According to ML-DFT (r2SCAN), amorphous Co72N22Sc6 (remark: a learned potential made the glass; the modulus is about 15% above a fully relaxed glass's) has a Young modulus of 151 GPa.

At the ML-DFT (r2SCAN) level, Y4Al3Si [Imm2, no. 44] shows a ΔHf of -0.57 eV/atom.

At the ML-r2SCAN+U and HSE06 level, K3Ca2UO6 [Cmcm, no. 63] shows a clamped-ion dielectric permittivity ε(∞) of 3.16.

At the ML-HSE06 + SOC level, the interface of Al0.5In0.5As with Ga0.375In0.625As, (001) orientation, at the in-plane lattice constant of InP (remark: this method failed a lab check) shows a valence-band edge of In0.5Al0.5As above that of In0.625Ga0.375As of -0.30 eV.

According to ML-DFT (r2SCAN), Y4Zn10Ir5O5 [Pm-3m, no. 221] has a ΔHf of -1.28 eV/atom.

According to ML-DFT (r2SCAN), non-crystalline 64.1GeO2–25.4ZnO–10.5P2O5 (mol%) (remark: a learned potential made the glass) has a dielectric constant κ (static) of 7.08.

According to ML-r2SCAN+rVV10, non-crystalline 91.9SiO2–8.1Na2O (mol%) (remark: a learned potential made the glass) has a Young modulus of 62 GPa.

At the ML-r2SCAN+rVV10 level, the (11-21) surface plane of GeZn3 [P63/mmc, no. 194] shows a surface energy γ of 0.67 J/m2.